formula  symmetry  functional  result
Sr3CdS4  P4/mmm  ML-r2SCAN shifted to the HSE06 gap  direct absorption edge (α = 10 μm⁻¹) 3.70 eV
GdTh5Ga16Ag4Ir6  P321  ML-DFT-r2SCAN  lowest unscreened intraband plasma energy over electric-field directions 1.77 eV
KNaCdSb2O7  P21/c  ML-DFT-r2SCAN  average volume per atom 13.6 Å³ per atom
N2 O11 Ti7  P1, triclinic  ML-DFT-r2SCAN  hole Fröhlich coupling constant 3.3
Ca8 F25 H3 Zn3  P21/m, monoclinic  ML-r2SCAN shifted to the HSE06 gap  static electronic birefringence 0.0119
Mn9CrNi9Ru  Pm-3  ML-DFT-r2SCAN  average volume per atom 12.3 Å³ per atom
Al2 Ni9 Pd1  P4/mmm, tetragonal  ML-DFT-r2SCAN  interband part of Im ε(ω) at a photon energy of 1.5 eV 32.3
Cu1 Mg2 Mn1 Te4  Cmm2, orthorhombic  ML-r2SCAN+rVV10  density ρ 4.65 g/cc